{"formula": "Al0.4375In0.5625As/In0.8125Ga0.1875As0.4375Sb0.5625, strained to InP (001)", "xc": "ML-HSE06+SOC", "remark": "this method failed a lab check", "valence band step from In0.8125Ga0.1875As0.4375Sb0.5625 to In0.5625Al0.4375As [eV]": -0.97}
{"formula": "In2Ti5O12", "sg": "C2/m", "case": "interstitial O, in the growth that favours it most", "xc": "ML-r²SCAN+rVV10 with HSE06 band edges", "remark": "further charges may be stable", "energy of defect formation with the Fermi level at the gap centre [eV]": 1.58}